- BaCuBr3 [#14]: ML-r2SCAN+rVV10 hole eff. mass 8.9 m0
- V3BiC2 [#10]: ML-r2SCAN ΔEf -0.38 eV/atom